Formula	Symmetry	System	Method	Remark	Result
SnCaTeO$_{6}$(11$\bar{2}$2)	P312, #149	from the bulk band edges	ML-HSE06	-	VBM depth below vacuum 8.67 eV
a-AlCaO$_{x}$N$_{y}$ (Al:Ca = 80:20, O:N = 56:44)	-	-	ML-r2SCAN+rVV10	a learned potential made the glass	ΔE$_{f}$ -2.37 eV atom⁻¹
Rh$_{2}$Li$_{2}$GeSe$_{6}$	C2/m, #12	-	ML-r2SCAN	-	effective mass of holes 1.06 m0
Cs$_{2}$RbAs	Pmmn, #59	-	ML-r2SCAN+rVV10	-	electron effective mass 0.209 m0